Approximate values from a learned model for real and hypothetical materials (not first-principles results)

- lead hexaaluminate [C2/c]: ML-r2SCAN electron effective mass m* 1.25 m₀
- Ni2K2TeO6 [C2/m]: ML-r²SCAN+U electron effective mass m* 0.51 m₀
- Mo2Sr4LiH13 [P-1]: ML-r2SCAN electron effective mass m* 1.78 m₀
- C30H28As2O4S4 [P-1]: ML-r²SCAN+rVV10 electron effective mass m* 4.5 m₀
- C7H3O2N2Cl [P-1]: ML-r²SCAN+rVV10 electron effective mass m* 5.7 m₀
- HgRbK2CsSb2 [P1]: ML-r²SCAN+rVV10 electron effective mass m* 0.38 m₀
- germanium ditelluride [Fdd2]: ML-r²SCAN+rVV10 electron effective mass m* 0.88 m₀
- CdCuP8Se [P-1]: ML-r²SCAN+rVV10 electron effective mass m* 0.74 m₀
- C14O32I4F2Se2 [P-1]: ML-r²SCAN+rVV10 electron effective mass m* 9.2 m₀
- Cd2Y3LaSe8 [Pbam]: ML-r²SCAN+rVV10, without spin-orbit coupling, over all directions electron effective mass m* 0.43 m₀
- SrSnGe3O9 [P-6c2]: ML-r2SCAN electron effective mass m* 0.40 m₀
- TlY3Se6 [Ia-3], carriers: electrons: ML-HSE06 with spin-orbit coupling where it matters, over all directions electron effective mass m* 0.234 m₀
- C6H8ClCsO5 [Ima2]: ML-r²SCAN+rVV10 electron effective mass m* 4.7 m₀
- ZrNp3Li3O8 [R-3m]: ML-r2SCAN electron effective mass m* 0.80 m₀
- Pb16CaSr3S20 [R-3m]: ML-r²SCAN+rVV10 electron effective mass m* 0.255 m₀
- boron [I222]: ML-r2SCAN electron effective mass m* 0.61 m₀
- V4Zr3Sr2O14 [Pbcn]: ML-r²SCAN, without spin-orbit coupling, over all directions electron effective mass m* 13.4 m₀
- magnesium orthovanadate [C2/m]: ML-r²SCAN+rVV10 electron effective mass m* 7.7 m₀
- BeSnB2O6 [C2/c]: ML-r2SCAN electron effective mass m* 0.60 m₀
- Al8MgB30C3 [F222]: ML-r2SCAN electron effective mass m* 0.49 m₀
- InTbSiO5 [Imma]: ML-r2SCAN electron effective mass m* 0.42 m₀
- Cs2NaAsS4 [C2/m]: ML-r²SCAN+rVV10 electron effective mass m* 1.04 m₀
- Rh7InBa8F40 [P-1]: ML-r2SCAN electron effective mass m* 17.4 m₀
- AlRbCs2H6 [Fm-3m]: ML-r2SCAN electron effective mass m* 0.42 m₀